1. rhombohedral SmLuO2 (space group R-3m): ML-DFT-r2SCAN plasma frequency 3.14 eV
2. tetragonal Sr15Cr5In2Ga3 (space group P4/nmm): ML-DFT-r2SCAN plasma frequency 1.42 eV
3. Y4Sn2Bi3Sb2As (space group R-3m): ML-r2SCAN+rVV10 plasma frequency 2.33 eV
4. Tl2In3Mo6AsSe8 (space group Immm): ML-r2SCAN+rVV10 plasma frequency 1.34 eV
5. orthorhombic HfFeCo (space group Imma): ML-DFT-r2SCAN plasma frequency 3.79 eV
6. GaVSe2 (space group P21/c): ML-r2SCAN+rVV10 plasma frequency 0.78 eV
7. tetragonal TiAl2CdCoAg (space group P4/mmm): ML-DFT-r2SCAN plasma frequency 3.84 eV
8. tetragonal Ge5Pt2Sn (space group I4/mmm): ML-DFT-r2SCAN plasma frequency 5.53 eV